A fitted model's guesses (not calculations).

Compound	Space group	Case	Theory	Remark	Result
amorphous Al52Si48 oxynitride with 7% N	-	-	ML-r²SCAN	a learned potential made the glass	E_form -2.85 eV/atom
glassy Te₃₇Se₃₆Ge₂₇	-	-	ML-r2SCAN+rVV10	a learned potential made the glass	E_form -0.07 eV/atom
Co20 Fe8 Mn7	No. 156	-	ML-r²SCAN	-	ωp 4.57 eV
film of Be(0001) on rutile-type GeO₂(100)	-	-	ML-r2SCAN+rVV10 with HSE06 band edges	-	electron barrier height -0.01 eV
amorphous As28Sb25Se47	-	-	ML-r2SCAN+rVV10	a learned potential made the glass	E_form -0.07 eV/atom
H9 Li2 Ni6 Rh1	No. 71	neutral rhodium vacancy defect, Rh-rich	ML-r²SCAN	-	E_f 0.98 eV
NaAgPb2Br6	R3	-	ML-r2SCAN+rVV10	-	formation energy from the elements -1.04 eV/atom
Cd/AlGaN₂(0001) stack	-	-	ML-r2SCAN with HSE06 band edges	this method failed a lab check	electron barrier height 1.44 eV
Al1 Au5 Zn4	No. 12	-	ML-r²SCAN	-	ωp 7.66 eV
amorphous Hf55Y23Zr13Si9 oxynitride with 16% N	-	-	ML-r²SCAN	a learned potential made the glass	total dielectric constant (electronic + ionic) 19.8
Zn0.9375Cd0.0625Se/Zn0.5Cd0.5S on GaAs(110)	-	-	ML-HSE06 with spin–orbit coupling	this method failed a lab check	barrier height for holes going from Zn₀.₉₃₇₅Cd₀.₀₆₂₅Se to Zn₀.₅Cd₀.₅S 0.63 eV
Sr6GaN5	P63/mcm	Te on N's site	ML-r2SCAN with HSE06 band edges	further charges may be stable	donor level (+/0) above Ev 1.35 eV